# Values estimated by a neural network for known or invented materials (not first-principles results)

At the ML-HSE06 level, CaVO4 (Pc) shows a hole effective mass mh* of 7.6 m_0.
According to ML-r2SCAN, tetragonal Al2TiMoO8 (#82) has a hole effective mass mh* of 3.05 m_0.
At the ML-r2SCAN level, hexagonal BaLuGe4N7 (#186) shows a hole effective mass mh* of 2.18 m_0.
According to ML-r2SCAN+rVV10, NaAcSnS4 (P21/m) has a hole effective mass mh* of 0.88 m_0.